Estimates, from a fitted model

# ML-estimated band gap [eV]; ML-estimated average volume per atom [Å³]; ML-estimated optical dielectric constant
SnHfTe4: 0.40, 30.8, 14.1
Li0.5Zn0.32Ge1.5Ga0.68N3 (Cmc21): 3.41, 11.44, 4.73
Al3As: 1.09, 19.25, 14.7
Zn1.78Ni0.22O: 1.73, 12.74, 6.5
Dy3Ga0.92In0.08FeS7: 1.43, 20.4, 6.3
NaIn0.96SnO4: 3.65, 12.20, 3.57
Nb3Ca2NaO10: 3.66, 12.85, 4.34
Zn0.96Cd0.04Se: 2.60, 22.9, 6.0
Mg0.95Ca0.05O: 7.55, 9.56, 3.02
NbLuSr2O6 (R-3): 3.90, 13.76, 4.21
CdFO3 (C2/m): 3.23, 13.36, 2.98
In1.96Zn0.04O3: 3.48, 12.85, 4.00
HgRb4Cl6: 4.25, 32.2, 2.56
ZnTe0.95Ir0.05O3: 3.43, 14.48, 3.92
AgH: 2.02, 11.25, 7.6
ZnScAsO: 1.49, 15.74, 9.9
CsLaZnSe3: 2.82, 32.0, 4.92
Cu3TiSe4: 1.44, 21.6, 7.0
MgDySiAs3: 1.24, 22.8, 10.2
Sb2SO2 (R-3m): 2.31, 18.56, 7.6
Sn0.56Pb0.44O2: 2.38, 12.62, 4.87
Ag3SeBr0.43I0.57 (Pm-3m): 0.90, 24.0, 6.9
Ti0.85Zr0.15Se2 (P-3m1): 0.09, 22.1, 15.3
Rb2TbGaSe4O12: 4.73, 16.59, 3.12
ZnHgSeS (Cmcm): 1.34, 23.7, 7.2
Pb0.92Cd0.08I2: 2.45, 40.9, 7.0
CsCe2CuS0.4Se3.6: 1.51, 29.1, 5.6
CuGa0.84In0.16S2: 2.24, 19.19, 6.4
Cs4Bi9Se17Ag3: 0.57, 30.5, 13.3
InTlAs2S6 (P-1): 2.06, 24.4, 6.7
Zn0.8Cu0.2SnO3: 3.00, 11.38, 3.95
YZrAgS4: 1.83, 22.9, 6.8